Estimates, from a fitted model

# ML-estimated band gap [electron-volts]; ML-estimated formation enthalpy [eV/atom]; ML-estimated atomic volume [Å^3]; ML-estimated Young's modulus [gigapascals]
Rb3LaS8P2 is 3.45 -1.3 28 25.6
Rb8SiTe6 is 2.26 -1.1 43 15.1
RbCuHfSe3 is 1.08 -1.3 25 53
K2.79Rb0.21Sb2Au3 is 1.18 -0.42 30 27.5
In0.973Te0.6S0.4 is 0.74 -0.47 28 42.9
NaSr2Nb3S10 is 1.57 -1.4 22 62
Cmce As0.2P0.8 is 0.19 -0.04 19.9 54
Li6PCl0.5BrO4.5 is 6.95 -2.4 12.0 77
Zn2VClO4 is 2.99 -2.0 14.3 76
Y3In0.92Ga0.08S6 is 2.48 -2.0 23 77
Ti0.3Cu0.7C is 1.61 0.16 12.2 122
Bi2Se1.09S1.91 is 0.53 -0.32 27 55
ScOErS2 is 2.62 -2.9 17.8 123
Ag2Ga2OS3 is 2.56 -0.8 19.4 59
Cs1.88Tl0.12Sn2Br3Cl3 is 2.17 -1.5 36 22.1
R-3 Co0.61Ni0.39TiO3 is 2.22 -2.5 10.3 205
LiCdAs is 0.60 -0.55 20 81
HgSe0.2S0.8 is 0.89 -0.23 25 41.1
MnCrSiO6 is 1.63 -2.3 11.3 136
Ni0.0097Pt0.9603S2 is 0.84 -0.37 18.2 91
Al0.14In0.86P is 1.71 -0.40 25 88
F-43m In0.94Ga0.06N is 1.01 -0.12 15.2 151
Sn0.98Sb0.02O2 is 3.87 -2.0 11.8 258
BiOBr0.47I0.53 is 1.84 -1.1 23 54
KLa3GeS7 is 2.97 -1.9 24 68
NaSrF3 is 10.41 -3.7 15.0 73
ZnTe0.99S0.01 is 2.24 -0.61 28 61
Cu0.5K0.5AsS is 1.44 -0.52 24 37.0
K3Ta2As0.97Sb0.03Se11 is 1.56 -0.78 28 24.7
P63mc Zn0.92Cd0.08S is 3.45 -1.0 20 83
Cd2.96Zn0.04P2 is 0.65 -0.22 23 62
La0.08Y0.92TaO4 is 4.88 -3.6 12.4 193